Learned estimates of DFT results.

[ML-r2SCAN+rVV10] glassy chromium (2.869 g/cm3) (remark: a learned potential made the glass): Young's modulus = 250 GPa
[ML-r²SCAN] Mg2Ir5GeB2 (No. 127): predicted bandgap energy = 0.00 eV
[ML-r2SCAN+rVV10] AgGaTeSe (Cc), (010) surface: valence band maximum below the vacuum level = 5.60 eV
[ML-HSE] YSi4B18C(20-1) (No. 12), from the bulk band edges: valence band maximum below the vacuum level = 5.70 eV
[ML-r2SCAN+rVV10 with HSE06 band edges] Ag (111)/Bi2OS2 (001) interface (remark: this method failed a lab check): n-type Schottky barrier height = -0.45 eV
[ML-r2SCAN+rVV10] amorphous Fe72B28 oxide (remark: a learned potential made the glass): energy of formation ΔEf = -2.19 eV atom⁻¹
[an ML model of the study of a defect (r2SCAN, against HSE06's band edges)] Ga3SiCN3 (C2/m), interstitial Se (remark: further charges may be stable): energy of formation of the defect with the Fermi energy at the gap centre, in the growth limit that favours it = 7.61 eV
[ML-RPBE] La6ZrTi12Ga12O(111) (No. 123): Ead of N using RPBE = -2.49 eV
[ML-r²SCAN] amorphous Si24N53Pt23 at 2.741 g/cm³ (remark: a learned potential made the glass): static dielectric constant ε0 = 10.8
[ML-r2SCAN+D3] GaSbSeS glass (atomic ratio Ga:Sb:Se:S = 5:47:30:18) (remark: a learned potential made the glass): per-atom formation energy = -0.18 eV atom⁻¹
[ML-r2SCAN+rVV10 with HSE06 band edges] Ba2ZrS4 (001)/InS (010) heterostructure: VBM of the film relative to the substrate = -0.51 eV
[ML-r²SCAN] largely disordered La3Tl on amorphous ZrO2 with 2 O/nm² between them (remark: a learned potential made the glass): work of adhesion Wad for rigid separation = 4.31 J/m2
[ML-r²SCAN] SrMn2F6 (P-31m) (remark: without LO-TO splitting): highest phonon wavenumber at q = 0 (without LO–TO splitting) = 416 1/cm
[ML-r²SCAN] YHfN2(100) (No. 227): surface energy γ = 1.41 J/m2
[ML-r2SCAN+rVV10] TiC (100) grown on NbRuSb (110) (remark: this method failed a lab check): work of interfacial separation = 2.31 J/m2
[ML-HSE06 + SOC] interface of Ga0.5Al0.5As with Zn0.5Hg0.5S, pseudomorphic on Ge(001) (remark: this method failed a lab check): VBM of the first layer relative to the second layer = 0.78 eV